Predictions of a model fitted to DFT for possibly hypothetical materials (not calculations).

* tetragonal Cd-Mn-Ru compound CdMn4Ru5 in #123: ML-DFT (r2SCAN) universal anisotropy index A^U 0.43